Surrogate-model predictions

At the ML-estimated HSE06 level, P on O's site next to Zr on Hf's site in m-HfO2 shows an equilibrium binding energy at the host's own trapped hole's level of 0.04 eV. According to ML-HSE06, B on Sn's site next to Sr on Sn's site in cassiterite (SnO2) has a binding energy of the complex formed via B_Sn(-1) + Sr_Sn(-1) → B_Sn–Sr_Sn(-2) of 1 eV. At the ML-HSE06 level, Re occupying one Zr site as a nearest neighbour of Ta occupying one Zr site in monoclinic ZrO2 shows a reaction energy gain for Re_Zr(0) + Ta_Zr(0) → Re_Zr–Ta_Zr(0) of 0.21 eV. At the surrogate HSE06 level, the Ca_In-Lu_In complex in bixbyite In2O3 shows a binding energy of the pair in charge state -1 of 0.02 eV. At the ML-estimated HSE06 level, a complex of P occupying one Sr site and the Ni_i defect at nearest-neighbour separation in antiferrodistortive SrTiO3 shows a charge-neutral pair binding energy of 1.21 eV. At the ML-predicted HSE06 level, a C interstitial beside an Ag_Si substitution in diamond cubic Si shows an energy gain upon Ag_Si(-1) + C_i(-1) → Ag_Si–C_i(-2) of 1.48 eV. According to ML-estimated HSE06, Ga on the N site next to P substituting for N in wurtzite GaN (P63mc) has a stabilization energy of the pair in Ga_N(-1) + P_N(0) → Ga_N–P_N(-1) of 0.33 eV. At the ML-predicted HSE06 level, the Li_In-Mn_i pair in crystalline InGaZnO4, with Ga and Zn ordered in rows shows a binding energy (positive if they attract) (between neutral defects) of 5.91 eV.